Estimates for ideal, clean interfaces

Crystal	Functional	Remark	Result
cubic ScAl3(100) deposited on perovskite NdScO3(101)	ML-estimated r2SCAN+rVV10	this method failed a lab check: work of separation	ideal work of separation (W_sep) 1.83 J/m²
Cu(001)/tetragonal zirconia-type HfO2(001)	ML-estimated r2SCAN+rVV10	this method failed a lab check: a work of adhesion's change between two substrates	separation work 1 J/m²
cubic Y2O3(110) deposited on cubic K2Pt(110)	ML-estimated r2SCAN+rVV10	-	ideal work of separation (W_sep) 1.03 J/m²
cubic Fe(110) deposited on rhombohedral NaTmS2(10-14)	ML-estimated r2SCAN+rVV10	this method failed a lab check: work of separation	ideal work of separation (W_sep) 1.71 J/m²
bcc W(110) deposited on bcc Ta(100)	ML-estimated r2SCAN+rVV10	-	ideal work of separation (W_sep) 5.15 J/m²
cubic LaRu2(111) deposited on tetragonal PtS(112)	ML-estimated r2SCAN+rVV10	this method failed a lab check: work of separation	ideal work of separation (W_sep) 3 J/m²
Al(111)/B2O3(01−11)	ML-estimated r2SCAN+rVV10	this method failed a lab check: a work of adhesion's change between two substrates	separation work 0.26 J/m²
I-42d AgAlSe2(103) on F-43m CuI(110)	ML-estimated r2SCAN+rVV10	-	ideal work of separation (W_sep) 0.37 J/m²